CdGeP2 (I-42d), Mo_Ge center by ML-hybrid DFT (HSE06) (remark: further charges may be stable) => acceptor level (−1/0) above Ev 1.28 eV
Ba2SnOF6 (P2/c) by ML-hybrid DFT (HSE06) => optical permittivity ε_opt 2.40
CuAlSnS4 (I-4) by ML-r2SCAN+rVV10 => lattice contribution to the thermal conductivity at 300 K (directional average, single isotope per element, r2SCAN + BTE) 8.1 W/(m K)
Si/amorphous Si0.8Ga0.2O1.9 interface by ML-r2SCAN with hybrid band edges (remark: a learned potential made the glass; this method failed a lab check) => conduction band offset (Si0.8Ga0.2O1.9 relative to Si) 2.13 eV
Ta (P6/mmm), dilute Ca solute by ML-DFT (r2SCAN) => dissolution energy from the elemental solute 2.74 eV
SnI2 bilayer by ML-r2SCAN+rVV10 (remark: this method failed a lab check) => interfacial work of separation 0.186 J/m2
WRe8Mn intermetallic (Amm2) by ML-DFT (r2SCAN) => E_form 0.03 eV atom⁻¹
MgTi6Pt7 intermetallic (R-3), (0001)-oriented surface by ML-DFT (r2SCAN) => surface energy 1.51 J/m2
Ga2GeRu2Pb2O13 (R3m), temperature: 300 by ML-DFT (r2SCAN) => lattice contribution to the thermal conductivity at 300 K (directional average, single isotope per element, r2SCAN + BTE) 3.16 W/(m K)
EuAuSn intermetallic (Imm2) by ML-DFT (r2SCAN) => bare plasma frequency ωpl 2.32 eV
Ba8NiPd2 (C2/m) by ML-r2SCAN+rVV10 => E_form -0.17 eV atom⁻¹
lithium copper indium sulfide LiCuIn10S16 (P-4m2) by ML-DFT (r2SCAN) => lattice contribution to the thermal conductivity at 300 K (directional average, single isotope per element, r2SCAN + BTE) 3.6 W/(m K)